Estimated by a model fitted to DFT

## AlF3(10-11) with a TiO2(100) [P4_2/mnm] overlayer
ML-r2SCAN+rVV10 results
work of separation: 1.2 J/m²

## Co2MnSi(110) with an YGa2(10-11) overlayer
ML-r2SCAN+rVV10 results
work of separation: 2.79 J/m²

## Fm-3m LaSb(100) on Fd-3m Si(111)
ML-r2SCAN+rVV10 results
remark: this method failed a lab check: work of separation
work of separation: 1.71 J/m²

## BaS(100) with a NbRh3(111) overlayer
ML-r2SCAN+rVV10 results
remark: this method failed a lab check: work of separation
work of separation: 1.41 J/m²

## Ag3Sn(100) with a TiN(100) overlayer
ML-r2SCAN+rVV10 results
work of separation: 1.12 J/m²

## ThS2(100) with a RbCaF3(100) overlayer
ML-r2SCAN+rVV10 results
work of separation: 0.81 J/m²

## I-42d AgAlTe2(110) on F-43m TaRuSb(110)
ML-r2SCAN+rVV10 results
work of separation: 1.86 J/m²

## Pt2Si(101) with a hexagonal Co(10-11) overlayer
ML-r2SCAN+rVV10 results
work of separation: 3.12 J/m²

## MgSe2(100) with a KAs(001) overlayer
ML-r2SCAN+rVV10 results
work of separation: 0.51 J/m²

## Hf2Te(100) with a Ni3C(11-23) overlayer
ML-r2SCAN+rVV10 results
work of separation: 2.83 J/m²

## Pm-3m YbHg(111) on I4/mmm Gd2BiO2(103)
ML-r2SCAN+rVV10 results
work of separation: 1.13 J/m²

## I41/amd LuPO4(100) on P2/c ZnWO4(110)
ML-r2SCAN+rVV10 results
work of separation: 0.84 J/m²

## CaF2(110) with a LaMg3(100) overlayer
ML-r2SCAN+rVV10 results
remark: this method failed a lab check: work of separation
work of separation: 0.83 J/m²

## TeO2(101) with a Hf2Si(001) overlayer
ML-r2SCAN+rVV10 results
remark: this method failed a lab check: work of separation
work of separation: 5.15 J/m²

## P213 RhSi(100) on Fm-3m KH(100)
ML-r2SCAN+rVV10 results
remark: this method failed a lab check: work of separation
work of separation: 1.13 J/m²

## NbP(101) with a Sc3InN(100) overlayer
ML-r2SCAN+rVV10 results
work of separation: 3.21 J/m²